Estimates for ideal, clean interfaces

1. Nb(110) on CoSi2(110) (fluorite structure): estimated r2SCAN+rVV10 (remark: this method has passed no lab check, and failed one on pairs that react) work of separation 4.21 J/m²